Surrogate-model predictions

Q: What does ML-predicted r2SCAN+rVV10 give for P213 CoSi(100) on Fm-3m PaAs(100)?
A: The work of separation is 2.5 J m⁻².

Task: estimate the ML-predicted r2SCAN+rVV10 result for orthorhombic AlGaN2(100) [wurtzite (11-20)]/orthorhombic Ca2Sn(001).
Answer: work of separation 1.5 J m⁻²

Q: What does ML-predicted r2SCAN+rVV10 give for cubic Co2FeAl(111)/cubic LiTl(100)?
A: The work of separation is 2.4 J m⁻².

Task: estimate the ML-predicted r2SCAN+rVV10 result for orthorhombic LaYO3(100)/tetragonal ThOS(001).
Answer: work of separation 1.2 J m⁻²

Q: What does ML-predicted r2SCAN+rVV10 give for cubic Co2MnSi(110)/hexagonal ThNi2(10-11)?
A: The work of separation is 3.5 J m⁻².

Task: estimate the ML-predicted r2SCAN+rVV10 result for the WSi-terminated W5Si3(110)–Au(001) interface (remark: this method has passed no lab check, and failed one on pairs that react).
Answer: work of separation 3.4 J m⁻²

Task: estimate the ML-predicted r2SCAN+rVV10 result for cubic LaNi2(111)/cubic TiRu(111).
Answer: work of separation 3.4 J m⁻²

Task: estimate the ML-predicted r2SCAN+rVV10 result for the NbC(001)–Al(111) interface (remark: this method has passed no lab check, and failed one on pairs that react).
Answer: work of separation 1.8 J m⁻²

Q: What does ML-predicted r2SCAN+rVV10 give for cubic HoHg(100)/cubic LuIr2(111)?
A: The work of separation is 3.9 J m⁻².

Q: What does ML-predicted r2SCAN+rVV10 give for rhombohedral PdCoO2(01-12)/cubic LaMg3(111)?
A: The work of separation is 3.1 J m⁻².

Q: What does ML-predicted r2SCAN+rVV10 give for cubic NaI(100)/tetragonal KAlF4(001)?
A: The work of separation is 0.2 J m⁻².

Q: What does ML-predicted r2SCAN+rVV10 give for cubic SrTe(100)/cubic Si(100)?
A: The work of separation is 0.7 J m⁻².

Task: estimate the ML-predicted r2SCAN+rVV10 result for hexagonal NbAu2(10-11)/cubic NbO(100).
Answer: work of separation 3.5 J m⁻²

Task: estimate the ML-predicted r2SCAN+rVV10 result for Fm-3m La(100) on I41/a SrMoO4(001) (remark: this method failed a lab check: work of separation).
Answer: work of separation 2.5 J m⁻²

Q: What does ML-predicted r2SCAN+rVV10 give for Fm-3m Al(111) on Pmn21 Cu3PSe4(010) (remark: this method failed a lab check: work of separation)?
A: The work of separation is 1 J m⁻².

Q: What does ML-predicted r2SCAN+rVV10 give for cubic Na(100)/tetragonal RbN3(001) (remark: this method failed a lab check: work of separation)?
A: The work of separation is 0.4 J m⁻².